Machine-learning estimates, not calculations

Within estimated r2SCAN, Mn_i in charge state 0 in monoclinic HfO2 is found to have an activation energy for migration of 2.41 eV.
Ga on the O site next to interstitial Na in α-Al2O3 was studied in surrogate HSE06 (remark: shallow levels aren't counted), where its thermodynamic +2/+1 level above the valence band equals 3.16 eV.
Within ML-predicted HSE06, the +3 state of diffusing Co interstitials in SiC (4H) is found to have a migration barrier of 3.27 eV.
Vacancy-assisted As on Si sites (with V_Si) carrying total charge +1 in Si [Fd-3m] (diamond-cubic) was studied in ML-r2SCAN, where its migration enthalpy equals 1.08 eV.
Within ML-estimated r2SCAN, C migration by the vacancy mechanism in ZrO2 [P21/c] (monoclinic, on O's site, paired with a vacancy of O, charge +2) is found to have a migration energy of 2.24 eV.
Substitutional Be on the Ga sublattice paired with interstitial Ni in hexagonal GaN was studied in ML-predicted HSE06 (remark: shallow levels aren't counted), where its energy of the 0/-1 transition above the valence band top equals 2.57 eV.